ML-r²SCAN shifted to the HSE06 gap gives tetragonal LiPrMo2O8 [P4/nnc] a lowest photon energy with direct absorption coefficient α_dir ≥ 1 μm⁻¹ of 5.19 eV.
ML-r²SCAN shifted to the HSE06 gap gives monoclinic Ca2P6O17 [P2_1/c] a lowest photon energy with direct absorption coefficient α_dir ≥ 1 μm⁻¹ of 8.29 eV.
ML-r²SCAN+rVV10 shifted to the HSE06 gap predicts that NaK3Li2Sb2 [Cc] has a lowest photon energy with direct absorption coefficient α_dir ≥ 1 μm⁻¹ of 1.71 eV.
ML-r²SCAN+rVV10 shifted to the HSE06 gap gives ZnAl2Te4 [Ibam] a lowest photon energy with direct absorption coefficient α_dir ≥ 1 μm⁻¹ of 2.52 eV.
ML-r²SCAN shifted to the HSE06 gap predicts that orthorhombic Sr3CoHO4 [Pnma] has a lowest photon energy with direct absorption coefficient α_dir ≥ 1 μm⁻¹ of 3.76 eV.
ML-r²SCAN shifted to the HSE06 gap gives CsPrMo2O8 [Pbcn] a lowest photon energy with direct absorption coefficient α_dir ≥ 1 μm⁻¹ of 5.42 eV.
ML-r²SCAN shifted to the HSE06 gap + spin-orbit coupling gives CaGd4Hf9Ti7O39 [Cmc21] a lowest photon energy with direct absorption coefficient α_dir ≥ 1 μm⁻¹ of 4.56 eV.
ML-r²SCAN+U+rVV10 shifted to the HSE06 gap predicts that monoclinic KTlVBr6 [C2] has a lowest photon energy with direct absorption coefficient α_dir ≥ 1 μm⁻¹ of 1.83 eV.
ML-r²SCAN+rVV10 shifted to the HSE06 gap gives RbK2InBr6 [P21] a lowest photon energy with direct absorption coefficient α_dir ≥ 1 μm⁻¹ of 4.18 eV.
ML-r²SCAN shifted to the HSE06 gap gives monoclinic UTeO6 [P2_1/c] a lowest photon energy with direct absorption coefficient α_dir ≥ 1 μm⁻¹ of 3.82 eV.
ML-r²SCAN+rVV10 shifted to the HSE06 gap gives KAcTeSe [R3m] a lowest photon energy with direct absorption coefficient α_dir ≥ 1 μm⁻¹ of 3.13 eV.
ML-r²SCAN shifted to the HSE06 gap predicts that Na8ZnSn2S9 [P-421c] has a lowest photon energy with direct absorption coefficient α_dir ≥ 1 μm⁻¹ of 3.25 eV.
ML-r²SCAN+rVV10 shifted to the HSE06 gap predicts that KFeI3 [Cmcm] has a lowest photon energy with direct absorption coefficient α_dir ≥ 1 μm⁻¹ of 3.24 eV.
ML-r²SCAN+rVV10 shifted to the HSE06 gap predicts that Rb6Cr2Se7 [C2] has a lowest photon energy with direct absorption coefficient α_dir ≥ 1 μm⁻¹ of 1.34 eV.
ML-r²SCAN+U shifted to the HSE06 gap gives Co2Fe3Sb(PSe4)6 [P1] a lowest photon energy with direct absorption coefficient α_dir ≥ 1 μm⁻¹ of 1.14 eV.
ML-r²SCAN+rVV10 shifted to the HSE06 gap predicts that Cs2NaScP2 [Ibam] has a lowest photon energy with direct absorption coefficient α_dir ≥ 1 μm⁻¹ of 2.43 eV.
ML-r²SCAN shifted to the HSE06 gap gives trigonal Sr3MgGe2O8 [P-3m1] a lowest photon energy with direct absorption coefficient α_dir ≥ 1 μm⁻¹ of 5.79 eV.
ML-r²SCAN+rVV10 shifted to the HSE06 gap gives trigonal Tl3Bi2Br9 [P-3m1] a lowest photon energy with direct absorption coefficient α_dir ≥ 1 μm⁻¹ of 3.24 eV.
ML-r²SCAN+rVV10 shifted to the HSE06 gap predicts that triclinic C13H18BrNO2 [P-1] has a lowest photon energy with direct absorption coefficient α_dir ≥ 1 μm⁻¹ of 4.26 eV.
ML-r²SCAN shifted to the HSE06 gap predicts that orthorhombic Fr10Tl5Bi2Rh3F30 [Cmce] has a lowest photon energy with direct absorption coefficient α_dir ≥ 1 μm⁻¹ of 3.20 eV.
ML-r²SCAN+U shifted to the HSE06 gap predicts that monoclinic Ba2CoMnAl2F14 [C2/c] has a lowest photon energy with direct absorption coefficient α_dir ≥ 1 μm⁻¹ of 6.48 eV.
ML-r²SCAN+rVV10 shifted to the HSE06 gap predicts that monoclinic BiGaAl2S6 [C2/c] has a lowest photon energy with direct absorption coefficient α_dir ≥ 1 μm⁻¹ of 3.06 eV.
ML-r²SCAN+rVV10 shifted to the HSE06 gap predicts that triclinic C16H15Nb3O5 [P-1] has a lowest photon energy with direct absorption coefficient α_dir ≥ 1 μm⁻¹ of 2.90 eV.
ML-r²SCAN+rVV10 shifted to the HSE06 gap predicts that CsKZnI4 [P21/m] has a lowest photon energy with direct absorption coefficient α_dir ≥ 1 μm⁻¹ of 4.33 eV.